Values estimated by a neural network for possibly hypothetical materials (not simulated directly).

We ran ML-r2SCAN+U on monoclinic Li$_{2}$Al$_{6}$CoRu$_{3}$O$_{18}$(010) (space group No. 8) and found that its tensile surface stress averaged over directions is 0.62 N/m. When cubic Ac$_{3}$GaSe(110) (space group No. 221) is calculated with ML-r²SCAN, the tensile surface stress averaged over directions is 0.76 N/m. We ran ML-r2SCAN+U on the (10-1) surface of TlMoF4 (space group C2/c) and found that its tensile surface stress averaged over directions is 0.20 N/m. When monoclinic Tb$_{3}$Pb$_{2}$S$_{8}$I(111) (space group No. 8) is calculated with ML-r²SCAN, the tensile surface stress averaged over directions is 0.40 N/m. When the (001) surface of BaNiCr(PO4)2 (space group P-1) is calculated with ML-r2SCAN+U, the tensile surface stress averaged over directions is 0.03 N/m. We ran ML-r²SCAN on hexagonal Na$_{12}$Sb$_{3}$AsS$_{16}$(10$\bar{1}$0) (space group No. 187) and found that its tensile surface stress averaged over directions is 0.06 N/m. When the (114) surface of Rh3Mg (space group I4/mmm) is calculated with ML-r²SCAN, the tensile surface stress averaged over directions is 2.21 N/m. When the CeFe₂Ge₂(001) surface (space group #139) is calculated with ML-r²SCAN, the tensile surface stress averaged over directions is 0.98 N/m.